| crystal | functional | density (d) [g/cc] |
|---|---|---|
| non-crystalline Ge<sub>24</sub>As<sub>30</sub>Te<sub>12</sub>Se<sub>34</sub> | an ML model of a learned potential | 4.6 |
| amorphous Sb20Si4S76 | an ML model of a learned potential | 3.0 |
| non-crystalline Si<sub>0.65</sub>Sc<sub>0.3</sub>Y<sub>0.05</sub>O<sub>1.666</sub>N<sub>0.106</sub> | an ML model of a learned potential | 2.8 |
| non-crystalline As<sub>14</sub>Sb<sub>15</sub>Te<sub>71</sub> | an ML model of a learned potential | 5.9 |
| non-crystalline Ge<sub>15</sub>Te<sub>8</sub>S<sub>77</sub> | an ML model of a learned potential | 2.6 |
| non-crystalline As<sub>21</sub>Te<sub>71</sub>S<sub>8</sub> | an ML model of a learned potential | 5.4 |
| amorphous Ge22Si20Se30Te28 | an ML model of a learned potential | 4.2 |
| non-crystalline Sb<sub>28</sub>Se<sub>72</sub> | an ML model of a learned potential | 5.0 |
| non-crystalline Ge<sub>40</sub>Si<sub>11</sub>Se<sub>35</sub>S<sub>14</sub> | an ML model of a learned potential | 3.9 |
| non-crystalline Ge<sub>25</sub>Sb<sub>19</sub>Se<sub>56</sub> | an ML model of a learned potential | 4.8 |
| non-crystalline Si<sub>0.85</sub>Ga<sub>0.15</sub>O<sub>1.216</sub>N<sub>0.473</sub> | an ML model of a learned potential | 2.7 |
| non-crystalline 42.6Al<sub>2</sub>O<sub>3</sub>·21.3Ta<sub>2</sub>O<sub>5</sub>·36.1SiO<sub>2</sub> | an ML model of a learned potential | 4.1 |
| amorphous Si87La13 oxynitride with 13% N | an ML model of a learned potential | 2.9 |
| non-crystalline 63SiO<sub>2</sub>·26La<sub>2</sub>O<sub>3</sub>·11Ta<sub>2</sub>O<sub>5</sub> | an ML model of a learned potential | 4.9 |
| non-crystalline 57.5Al<sub>2</sub>O<sub>3</sub>·22SrO·20.5SiO<sub>2</sub> | an ML model of a learned potential | 3.1 |
| non-crystalline Al<sub>0.58</sub>Si<sub>0.42</sub>O<sub>1.265</sub>N<sub>0.297</sub> | an ML model of a learned potential | 2.7 |
| non-crystalline Te<sub>14</sub>Se<sub>86</sub> | an ML model of a learned potential | 4.4 |
| non-crystalline Si<sub>19</sub>As<sub>27</sub>S<sub>54</sub> | an ML model of a learned potential | 2.4 |
| non-crystalline 66.7SiO<sub>2</sub>·33.3Al<sub>2</sub>O<sub>3</sub> | an ML model of a learned potential | 2.5 |
| amorphous Ge58Al34Sc8 oxynitride with 22% N | an ML model of a learned potential | 3.6 |
| non-crystalline 72.1Al<sub>2</sub>O<sub>3</sub>·20.2Sc<sub>2</sub>O<sub>3</sub>·7.7SiO<sub>2</sub> | an ML model of a learned potential | 3.1 |
| amorphous Te16S84 | an ML model of a learned potential | 2.8 |
| amorphous As70Mg18La12 oxynitride with 40% N | an ML model of a learned potential | 4.4 |
| non-crystalline Ge<sub>32</sub>Si<sub>48</sub>S<sub>20</sub> | an ML model of a learned potential | 3.6 |